Surrogate-model predictions

Formula, Functional, Remark, Work of separation W_sep [J m-2]
MoC(11-20) [P-6m2]/Cu2ZnGeS4(110) [I-42m] interface, ML-predicted r²SCAN+rVV10, this method failed a lab check: work of separation, 1.78
Zr5Si3(0001) [P63/mcm]/NaLuS2(0001) [R-3m] interface, ML-predicted r²SCAN+rVV10, this method failed a lab check: work of separation, 1.34
P4mm BaTiO3(100) on Pnma SrZnO2(001), ML-predicted r²SCAN+rVV10, -, 1.92
LaPt2(110) [Fd-3m]/V(110) [Im-3m] interface, ML-predicted r²SCAN+rVV10, -, 3.77